Q: What does ML-r2SCAN+rVV10 give for Sr₄₃Te₅₇ glass (at.%) (remark: a learned potential made the glass)?
A: The formation energy per atom (E_form) is -1.30 eV/atom.

Q: What does ML-DFT-r2SCAN give for amorphous In43Sn35Si22 oxide (remark: a learned potential made the glass)?
A: The dielectric constant κ (static) is 12.7.

Task: estimate the ML-DFT-r2SCAN result for a neutral N-site vacancy (V_N) in NiTi₄N₃ (P6₃/mmc, No. 194) (in the nitrogen-rich limit).
Answer: E_f 3.26 eV

Q: What does ML-r2SCAN+U and HSE06 give for CoSn(PO₄)₂ (C2/c, No. 15)?
A: The ε_∞ is 2.95.

Q: What does ML-DFT-r2SCAN give for the Cs–Rb exchange defect in Cs₂RbCdF₆ (Fm-3m, No. 225) (charge: 0)?
A: The swap energy ΔE_swap for two nearby atoms is 0.49 eV.

Task: estimate the ML-r2SCAN+U+rVV10 result for K6CdF8 (Fm-3m).
Answer: effective mass of a hole (m*_h) 13.9 m_e

Task: estimate the ML-r2SCAN+rVV10 result for orthorhombic CoGe₂(111) deposited on hexagonal MoS₂(0001) (remark: this method failed a lab check).
Answer: work of separation (WoS) 0.47 J/m2

Task: estimate the ML-r2SCAN with hybrid band edges result for the a-Ta₀.₆Ga₀.₄O₂.₁/4H-SiC insulator-semiconductor interface (remark: a learned potential made the glass; this method failed a lab check).
Answer: electron injection barrier 0.49 eV

Task: estimate the ML-DFT-HSE06 result for an As-site vacancy (V_As) in SbAs (F-43m, No. 216) (remark: further charges may be stable).
Answer: (+/0) charge transition level above the VBM 0.14 eV

Q: What does ML-r2SCAN+rVV10 give for C₉H₁₄AgN₅S₃ (P6₃/m, No. 176)?
A: The formation enthalpy is -0.06 eV/atom.

Q: What does ML-DFT-HSE06 give for Co incorporated on the Mg sublattice (Co_Mg) in MgGeP₂ (I-42d, No. 122) (remark: further charges may be stable)?
A: The (+/0) charge transition level above the VBM is 0.01 eV.

Task: estimate the ML-r2SCAN with HSE06 band edges result for the CaAu₅/GaN(0001) interface (remark: this method failed a lab check).
Answer: Schottky barrier Φ_n 1.06 eV